# Machine-learning estimates for known or invented materials (not first-principles results)

We ran ML-r²SCAN on VNi₂Ru in P4/mmm and found that its bulk modulus K is 251 GPa. When MnGeO₄ in Cmmm is calculated with ML-r²SCAN+U, the effective mass of electrons is 0.63 m_e. When the (10-1) surface of Be2Br3Cl3 in C2 is calculated with ML-r²SCAN, the E_vac − E_VBM is 7.18 eV. We ran ML-r²SCAN on Zn₁₁In₅Ga₇ in C2/m and found that its predicted band-gap energy is 0.00 eV.